# Predictions of a model fitted to DFT for known or invented materials

[ML-r²SCAN shifted to the HSE06 gap] CsSc(WO4)2 in P-3m1, #164: optical absorption coefficient for vertical transitions at a wavelength of 589 nm = 0.0 per μm
[ML-r²SCAN+U+rVV10 shifted to the HSE06 gap] KCu2TcCl8 in P-1, #2: optical absorption coefficient for vertical transitions at a wavelength of 589 nm = 7.2 per μm